Estimated by a model fitted to DFT

We ran ML-HSE06 on Fe migration by the interstitial mechanism in HfO2 [Pca21] (polar orthorhombic, charge 0) and found that its migration barrier is 1.51 eV. We ran surrogate r2SCAN on migration of the S_C–V_C pair in SiC [No. 216] (3C, singly positive) and found that its migration barrier is 4.69 eV. We ran surrogate r2SCAN on migration of the F_As–V_As pair in GaAs (singly negative) and found that its migration barrier is 2.67 eV. When diffusion of interstitial Ca in GaP (doubly positive) is calculated with ML-estimated r2SCAN, the migration barrier is 1.5 eV. When migration of the N_O–V_O pair in BeO [No. 186] (wurtzite, net charge 0) is calculated with ML-predicted r2SCAN, the migration barrier is 3.86 eV. When diffusion of interstitial S in CdTe (doubly positive) is calculated with surrogate r2SCAN, the migration barrier is 0.67 eV. When diffusion of interstitial Cu in ZnO (doubly positive) is calculated with ML-estimated r2SCAN, the migration barrier is 0.65 eV. We ran ML-r2SCAN on diffusion of interstitial Ge in ZrSiO4 [No. 141] (zircon-type, net charge +4) and found that its migration barrier is 1.14 eV. When Ta migration by the interstitial mechanism in LaAlO3 [R-3c] (rhombohedral, charge +2) is calculated with surrogate HSE06, the migration barrier is 1.9 eV. We ran estimated HSE06 on diffusion of interstitial As in Al2O3 [No. 12] (θ-phase, net charge 0) and found that its migration barrier is 0.21 eV. We ran surrogate r2SCAN on diffusion of interstitial Si in C [No. 227] (diamond-cubic, doubly positive) and found that its migration barrier is 2.69 eV. We ran ML-estimated r2SCAN on diffusion of interstitial Fe in Sc2O3 [No. 206] (bixbyite, net charge 0) and found that its migration barrier is 0.92 eV.